Estimated by a model fitted to DFT

Crystal	Method	Remark	Result
bcc Cs(110) with a CsCl-type NdZn(100) overlayer	estimated r2SCAN+rVV10	-	work of interfacial separation 0.63 J/m²
zircon-type HfSiO<sub>4</sub>(110) with a trigonal Te(10-10) overlayer	estimated r2SCAN+rVV10	-	work of interfacial separation 0.29 J/m²
Pd(111)/zircon-type ZrSiO<sub>4</sub>(100) interface	estimated r2SCAN+rVV10	this method failed a lab check: a work of adhesion's change between two substrates	work of separation (WoS) 1 J/m²
Mn5Si3-type Y<sub>5</sub>Si<sub>3</sub>(10-10) with an orthorhombic Nb<sub>5</sub>B<sub>6</sub>(010) overlayer	estimated r2SCAN+rVV10	-	work of interfacial separation 3.4 J/m²
tetragonal SrS<sub>2</sub>(112) with a tetragonal TaO<sub>2</sub>(110) overlayer	estimated r2SCAN+rVV10	this method failed a lab check: work of separation	work of interfacial separation 1.56 J/m²
Pm-3m AuZn(100) on Pbca HfO2(001)	estimated r2SCAN+rVV10	this method failed a lab check: work of separation	work of interfacial separation 1.31 J/m²
rhombohedral RbHoO<sub>2</sub>(10-14) with a tetragonal CuInSe<sub>2</sub>(101) overlayer	estimated r2SCAN+rVV10	-	work of interfacial separation 0.5 J/m²
monoclinic HgCdO<sub>2</sub>(100) with an orthorhombic TiSi(110) overlayer	estimated r2SCAN+rVV10	this method failed a lab check: work of separation	work of interfacial separation 2.51 J/m²
hexagonal GaN(10-10) with an orthorhombic BeSiN<sub>2</sub>(010) overlayer	estimated r2SCAN+rVV10	-	work of interfacial separation 2.24 J/m²
monoclinic GaTe(20-1) with a monoclinic Sb<sub>2</sub>AsS<sub>2</sub>(20-1) overlayer	estimated r2SCAN+rVV10	-	work of interfacial separation 0.31 J/m²
MAX-phase V<sub>2</sub>GaC(0001) with an orthorhombic FeAl<sub>3</sub>Si<sub>2</sub>(001) overlayer	estimated r2SCAN+rVV10	-	work of interfacial separation 4.09 J/m²
rhombohedral Al<sub>4</sub>C<sub>3</sub>(0001) with a pyrite-type PdAs<sub>2</sub>(111) overlayer	estimated r2SCAN+rVV10	this method failed a lab check: work of separation	work of interfacial separation 1.36 J/m²